Rough figures, taken from calculations and perturbed at random.

Within the approximate r²SCAN approximation, the energy at the top of the highest solute-atom jump for vacancy-assisted diffusion of substitutional vanadium on titanium sites in rock-salt TiC (remark: The search reached its limit of time before it had tried every likely hop, so a lower path is likelier than usual; The C atoms round a vacancy of Ti can bond to each other in many ways, of which a search meets only some) takes the value 5.83 eV.
The value we adopt for the approximate HSE energy at the top of the highest solute-atom jump of vacancy-assisted diffusion of substitutional selenium on arsenic sites in GaAs (q=-2) is 3.02 eV.
With exchange and correlation described by approximate HSE, the energy at the top of the highest solute-atom jump for vacancy-assisted diffusion of substitutional fluorine on oxygen sites in bixbyite In2O3 (q=+3) (remark: The guest and the vacancy have formal charges of one sign, so they may repel, and be kept together only by the definition) is about 0.7 eV.
If you need the energy at the top of the highest solute-atom jump for vacancy-assisted diffusion of substitutional tellurium on silicon sites in 4H-SiC (q=-2), approximate HSE gives about 2.3 eV.
For vacancy-assisted diffusion of substitutional oxygen on nitrogen sites in TiN, approximate r²SCAN gives the energy at the top of the highest solute-atom jump as about 2.56 eV.
For vacancy-assisted diffusion of substitutional silicon on cobalt sites in hcp Co, the energy at the top of the highest solute-atom jump at the approximate r²SCAN level of theory is about 1.30 eV.
Approximate HSE energy at the top of the highest solute-atom jump for vacancy-assisted diffusion of substitutional arsenic on nitrogen sites in zinc-blende BN (q=+1): 4.51 eV.
If approximate r²SCAN is used for vacancy-assisted diffusion of substitutional fluorine on oxygen sites in ZnO (q=+3) (remark: The guest and the vacancy have formal charges of one sign, so they may repel, and be kept together only by the definition; The lowest form's or the saddle's largest moves, in the smaller cell and then in HSE06, add up to over 0.8 Å, so HSE06's value is less sure), the resulting energy at the top of the highest solute-atom jump is about 0.96 eV.
For reference, the approximate r²SCAN energy at the top of the highest solute-atom jump for vacancy-assisted diffusion of substitutional tungsten on tantalum sites in rock-salt TaC is 4.44 eV.
Using approximate r²SCAN, we find that the energy at the top of the highest solute-atom jump for vacancy-assisted diffusion of substitutional scandium on magnesium sites in MgO (q=-1) is 2.7 eV.
